Estimates for ideal, clean interfaces

Crystal & Theory & Remark & Result \\
\hline
TaO$_2$(110) on an IrSi(011) substrate & estimated r2SCAN+rVV10 & - & separation work 1.67 J m⁻² \\
Cu$_2$ZnSiTe$_4$(110) on a CuAlTe$_2$(110) substrate & estimated r2SCAN+rVV10 & - & separation work 0.73 J m⁻² \\
YPd$_3$(110) on a PbZrO$_3$(001) substrate & estimated r2SCAN+rVV10 & this method failed a lab check: work of separation & separation work 1.8 J m⁻² \\
rock salt-type VC(001) covered by Ir(001) & estimated r2SCAN+rVV10 & this method has passed no lab check, and failed one on pairs that react & ideal work of separation (W$_{sep}$) 3.83 J m⁻² \\
BaBiO$_3$(010) on a LaCuOSe(100) substrate & estimated r2SCAN+rVV10 & - & separation work 1.37 J m⁻² \\
LaRh$_2$(100) on a NbGa$_3$(001) substrate & estimated r2SCAN+rVV10 & - & separation work 3.55 J m⁻² \\
HfW$_2$(111) on a ScB$_2$(0001) substrate & estimated r2SCAN+rVV10 & - & separation work 8.34 J m⁻² \\
Pnma HfSi(001) on R-3m RbErO2(10-14) & estimated r2SCAN+rVV10 & this method failed a lab check: work of separation & separation work 1.37 J m⁻² \\
W5Si3-type Mo$_5$Si$_3$(101) covered by Fe(110) & estimated r2SCAN+rVV10 & this method has passed no lab check, and failed one on pairs that react & ideal work of separation (W$_{sep}$) 4.32 J m⁻² \\
F-43m SiC(111)B on P-3m1 SnS2(0001) & estimated r2SCAN+rVV10 & - & separation work 0.64 J m⁻² \\
ScAl$_3$(100) on a cubic Pr$_2$O$_3$(100) substrate & estimated r2SCAN+rVV10 & this method failed a lab check: work of separation & separation work 1.37 J m⁻² \\
Ti$_2$GaC(0001) on an orthorhombic CsPbBr$_3$(010) substrate & estimated r2SCAN+rVV10 & this method failed a lab check: work of separation & separation work 2.34 J m⁻² \\